ML estimates for possibly hypothetical materials (not simulated directly).

Calculations on the Ba_Ca + Ca_Ba antisite pair in ordered Ba0.2Ca0.8O in I4/m (charge: 0) with ML-r²SCAN yield a formation energy of a pair of neighbouring anti-site defects of 0.22 eV.
With ML-r²SCAN, we obtain for the La_Ta + Ta_La antisite pair in LaTa7O19 (lanthanum heptatantalate) in P-6c2 (charge: 0) a formation energy of a pair of neighbouring anti-site defects of 3.23 eV.
With ML-r²SCAN, we obtain for the S_Zn + Zn_S antisite pair in ordered Cd0.25Zn0.75S in P-43m (charge: 0) a formation energy of a pair of neighbouring anti-site defects of 5.77 eV.
With ML-r²SCAN, we obtain for the Cu_Au + Au_Cu antisite pair in CdCu2Bi2Sb2Au2 in P-43m (charge: 0) a formation energy of a pair of neighbouring anti-site defects of 0.05 eV.
Calculations on the U_Nb + Nb_U antisite pair in Ni18Nb3TiU6Se in P2/c (charge: 0) with ML-r²SCAN+rVV10 yield a formation energy of a pair of neighbouring anti-site defects of 0.37 eV.
With ML-r²SCAN, we obtain for Cu and C on each other's sites in Sc32Cu3AuC12N4 in P3m1 (charge: 0) a formation energy of a pair of neighbouring anti-site defects of 0.94 eV.
With ML-r²SCAN+U, we obtain for the La_Zn + Zn_La antisite pair in Zn6La10O21 in P21 (charge: 0) a formation energy of a pair of neighbouring anti-site defects of 1.73 eV.
With ML-r²SCAN, we obtain for the Ag_Sc + Sc_Ag antisite pair in ScAgTe in P4/nmm (charge: 0) a formation energy of a pair of neighbouring anti-site defects of 1.47 eV.
Calculations on the Fe_Tl + Tl_Fe antisite pair in FeTlNa2O4 in P2/m (charge: 0) with ML-r²SCAN yield a formation energy of a pair of neighbouring anti-site defects of 0.37 eV.
With ML-r²SCAN, we obtain for the Zr_N + N_Zr antisite pair in ZrN (zirconium mononitride) in R-3m (charge: 0) a formation energy of a pair of neighbouring anti-site defects of 12.15 eV.
With ML-r²SCAN, we obtain for the Ta_Zn + Zn_Ta antisite pair in ZnTa3N in P-42m (charge: 0) a formation energy of a pair of neighbouring anti-site defects of 2.47 eV.
With ML-r²SCAN, we obtain for S and Ba on each other's sites in Ba3S5 in Cmcm (charge: 0) a formation energy of a pair of neighbouring anti-site defects of 4.13 eV.
Calculations on Ti and S on each other's sites in BiTiS3 in Pnma (charge: 0) with ML-r²SCAN yield a formation energy of a pair of neighbouring anti-site defects of 5.00 eV.
With ML-r²SCAN+rVV10, we obtain for the O_Sr + Sr_O antisite pair in SrO (strontia) in Pnma (charge: 0) a formation energy of a pair of neighbouring anti-site defects of 9.44 eV.
With ML-r²SCAN, we obtain for Ca and Ge on each other's sites in CaGeF6 in R-3 (charge: 0) a formation energy of a pair of neighbouring anti-site defects of 4.39 eV.
Calculations on Ga and Cr on each other's sites in Cr4GaB6 in Cmmm (charge: 0) with ML-r²SCAN yield a formation energy of a pair of neighbouring anti-site defects of 2.69 eV.